## SrRuO3 [R-3m], oxygen vacancy diffusion, path: the easiest
ML-r2SCAN on a learned potential's paths results
activation barrier for hopping: 1.61 eV

## Si2BAs [I-42d], migration of the arsenic interstitial, path: the easiest
ML-r2SCAN on a learned potential's paths results
activation barrier for hopping: 0.75 eV

## ZnSiO3 [C2/c], zinc vacancy diffusion, ion charge: 2, path: the easiest
ML-r2SCAN on a learned potential's paths results
activation barrier for hopping: 0.74 eV

## ordered Ni3In0.5Ga0.5N [Fm-3m], migration of the nickel interstitial, path: the easiest
ML-r2SCAN on a learned potential's paths results
activation barrier for hopping: 0.69 eV

## RaO [Fm-3m], migration of the radium interstitial, ion charge: 2, path: the easiest
ML-r2SCAN on a learned potential's paths results
activation barrier for hopping: 0.19 eV

## Cd4Se3S [P-43m], Cd migration by the vacancy mechanism, charge: 2, path: the easiest
ML-HSE06 on a learned potential's paths results
activation barrier for hopping: 0.89 eV

## BaZnSi [P-6], migration of the barium interstitial, path: the easiest
ML-r2SCAN on a learned potential's paths results
activation barrier for hopping: 0.50 eV

## HgScTe [P4/nmm], Hg migration by the vacancy mechanism, path: the easiest
ML-r2SCAN on a learned potential's paths results
activation barrier for hopping: 0.42 eV

## Bi2BeO4 [P4/ncc], beryllium vacancy diffusion, ion charge: 2, path: the easiest
ML-r2SCAN on a learned potential's paths results
activation barrier for hopping: 2.05 eV

## AcNdTiO5 [R-3], oxygen vacancy diffusion, ion charge: -2, path: the easiest
ML-r2SCAN on a learned potential's paths results
activation barrier for hopping: 0.42 eV

## Cu7Pd5 [C2/m], copper vacancy diffusion, path: the easiest
ML-r2SCAN on a learned potential's paths results
activation barrier for hopping: 0.79 eV

## K4RbPo2Te2Rh [P1], tellurium vacancy diffusion, path: the easiest
ML-HSE06 on a learned potential's paths results
activation barrier for hopping: 0.99 eV

## CaCu2O4 [I41/a], Ca migration by the vacancy mechanism, charge: 2, path: the easiest
ML-r2SCAN on a learned potential's paths results
activation barrier for hopping: 1.74 eV

## V [P6/mmm], vanadium vacancy diffusion, path: the easiest
ML-r2SCAN on a learned potential's paths results
activation barrier for hopping: 0.39 eV

## Ba3CdTi4O12 [I4mm], oxygen vacancy diffusion, ion charge: -2, path: the easiest
ML-r2SCAN on a learned potential's paths results
activation barrier for hopping: 0.54 eV

## ordered Ga0.5Al0.5Sb [P-4m2], aluminum vacancy diffusion, ion charge: 3, path: the easiest
ML-HSE06 on a learned potential's paths results
activation barrier for hopping: 1.79 eV

## ordered Mg0.5Zn0.5Se [R3m], migration of the selenium interstitial, path: the easiest
ML-r2SCAN+rVV10 on a learned potential's paths results
activation barrier for hopping: 0.34 eV

## Fe13Sn3 [Pm-3m], iron vacancy diffusion, path: the easiest
ML-r2SCAN on a learned potential's paths results
activation barrier for hopping: 0.57 eV

## Pt2RhSi3 [P-3m1], migration of the silicon interstitial, path: the easiest
ML-r2SCAN on a learned potential's paths results
activation barrier for hopping: 0.75 eV

## LaNdP6 [P21], phosphorus vacancy diffusion, path: the easiest
ML-r2SCAN on a learned potential's paths results
activation barrier for hopping: 0.74 eV

## AgPdInO4 [Imma], Pd migration by the vacancy mechanism, charge: 1, path: the easiest
ML-r2SCAN on a learned potential's paths results
activation barrier for hopping: 1.35 eV

## La3Au2B [P4/mmm], lanthanum vacancy diffusion, path: the easiest
ML-r2SCAN on a learned potential's paths results
activation barrier for hopping: 0.65 eV

## Sm2S2(CN2) [P-3m1], samarium vacancy diffusion, ion charge: 3, path: the easiest
ML-HSE06 on a learned potential's paths results
activation barrier for hopping: 2.19 eV

## Zn7NiO8 [P4/mmm], oxygen vacancy diffusion, ion charge: -2, path: the easiest
ML-r2SCAN+U on a learned potential's paths results
activation barrier for hopping: 1.61 eV

## Y2Ir2Se7 [Fd-3m], selenium vacancy diffusion, ion charge: -2, path: the easiest
ML-HSE06 on a learned potential's paths results
activation barrier for hopping: 1.13 eV

## Ti4Ni11Po2O22 [P-3m1], oxygen vacancy diffusion, ion charge: 2, path: the easiest
ML-r2SCAN on a learned potential's paths results
activation barrier for hopping: 1.26 eV

## Zr6Co2Ni6B6W5 [P1], W migration by the interstitial mechanism, path: the easiest
ML-r2SCAN on a learned potential's paths results
activation barrier for hopping: 1.08 eV

## Ti3MnNi18IrO30 [Fm-3m], oxygen vacancy diffusion, ion charge: -2, path: the easiest
ML-HSE06 on a learned potential's paths results
activation barrier for hopping: 1.49 eV

## TeOF2 [P21], F migration by the interstitial mechanism, charge: -1, path: the easiest
ML-HSE06 on a learned potential's paths results
activation barrier for hopping: 0.22 eV

## cubic LaGaO3, migration of the lanthanum interstitial, ion charge: 3, path: the easiest
ML-r2SCAN on a learned potential's paths results
activation barrier for hopping: 0.89 eV

## CsRbGd2O4 [P-6m2], O migration by the vacancy mechanism, charge: -2, path: the easiest
ML-r2SCAN on a learned potential's paths results
activation barrier for hopping: 0.92 eV

## Sr3Co(CN)3 [P63/m], strontium vacancy diffusion, ion charge: 2, path: the easiest
ML-r2SCAN on a learned potential's paths results
activation barrier for hopping: 1.33 eV